Estimated by a model fitted to DFT

Calculations on the F-43m ZnS(111)B/Cccm SrGa2Te4(010) interface with ML-predicted r²SCAN+rVV10 yield a work of separation of 0.71 J/m².
With ML-predicted r²SCAN+rVV10, we obtain for the Pnnm OsSb2(101)/P-3m1 MgAl2C2(10-11) interface a work of separation of 1.31 J/m².
With ML-predicted r²SCAN+rVV10, we obtain for P6/mmm YGa2(0001) on Cmcm Y3Ge4(001) a work of separation of 2.14 J/m².
With ML-predicted r²SCAN+rVV10, we obtain for the P-31m CaSb2O6(10-11)/Fm-3m ZrO2(110) interface a work of separation of 1.89 J/m².
Calculations on the P4/mbm Ta3B2(100)/Fd-3m Ge(100) interface with ML-predicted r²SCAN+rVV10 (remark: this method failed a lab check: work of separation) yield a work of separation of 2.97 J/m².
With ML-predicted r²SCAN+rVV10, we obtain for P6422 TaSi2(0001) on P6/mmm LaZn5(0001) a work of separation of 3.04 J/m².
With ML-predicted r²SCAN+rVV10, we obtain for the Im-3m Na(110)/P4/nmm BaHfN2(001) interface (remark: this method failed a lab check: work of separation) a work of separation of 0.36 J/m².
Calculations on the P63/mmc MgMoN2(0001)/Fm-3m MgO(100) interface with ML-predicted r²SCAN+rVV10 yield a work of separation of 1.06 J/m².
With ML-predicted r²SCAN+rVV10, we obtain for Pm-3m Pd3Sn(100) on F-43m BP(100) (remark: this method failed a lab check: work of separation) a work of separation of 3.73 J/m².
With ML-predicted r²SCAN+rVV10, we obtain for P63/mmc Zn(10-10) on R-3c AlF3(01-12) (remark: this method failed a lab check: work of separation) a work of separation of 0.36 J/m².
With ML-predicted r²SCAN+rVV10, we obtain for P6/mmm TaB2(10-11) on Fm-3m ZrO2(110) (remark: this method failed a lab check: work of separation) a work of separation of 1.69 J/m².
Calculations on the Cmcm CaAg(001)/I4/mmm MoSi2(001) interface with ML-predicted r²SCAN+rVV10 yield a work of separation of 2.17 J/m².
Calculations on the P63/mcm Hf5Ge3(10-10)/Pnma SrSnO3(001) interface with ML-predicted r²SCAN+rVV10 (remark: this method failed a lab check: work of separation) yield a work of separation of 3.91 J/m².
With ML-predicted r²SCAN+rVV10, we obtain for the I-42m Ag2BaGeS4(110)/R-3m Ba2PCl(0001) interface a work of separation of 0.72 J/m².
Calculations on Pnma PtGe(001) on P63/mmc Zr(0001) with ML-predicted r²SCAN+rVV10 yield a work of separation of 3.77 J/m².
Calculations on Re(0001) on Pd2Si(0001) (Fe2P structure) with ML-predicted r²SCAN+rVV10 (remark: this method has passed no lab check, and failed one on pairs that react) yield a work of separation of 3.62 J/m².
Calculations on F-43m InSb(100) on Fm-3m SrSe(100) with ML-predicted r²SCAN+rVV10 yield a work of separation of 0.62 J/m².
Calculations on Fm-3m TbTe(100) on Fd-3m C(111) with ML-predicted r²SCAN+rVV10 (remark: this method failed a lab check: work of separation) yield a work of separation of 2.97 J/m².
With ML-predicted r²SCAN+rVV10, we obtain for the P63/mmc Ru(0001)/Pm-3m Ba3SnO(110) interface a work of separation of 1.69 J/m².
With ML-predicted r²SCAN+rVV10, we obtain for Pm-3m MgAu(111) on I4/mmm MoSi2(110) a work of separation of 2.52 J/m².
With ML-predicted r²SCAN+rVV10, we obtain for the P63/mmc La(0001)/Im-3m K(111) interface a work of separation of 0.58 J/m².
Calculations on the P4/nmm WO3(001)/I-42m Cu2CdSnS4(001) interface with ML-predicted r²SCAN+rVV10 yield a work of separation of 0.43 J/m².
Calculations on the R-3c GaF3(10-14)/Pm-3m CsBr(110) interface with ML-predicted r²SCAN+rVV10 yield a work of separation of 0.43 J/m².
Calculations on the Cmcm YGe(010)/P42/mnm GeO2(100) interface with ML-predicted r²SCAN+rVV10 (remark: this method failed a lab check: work of separation) yield a work of separation of 2.45 J/m².